{"formula": "orthorhombic GaScMgO4", "sg": "Imma", "xc": "ML-r2SCAN+U", "predicted E_gap [eV]": 4.03}
{"formula": "potassium in iridium at 550 K", "xc": "ML-r2SCAN", "GB segregation free energy [eV]": -2.13}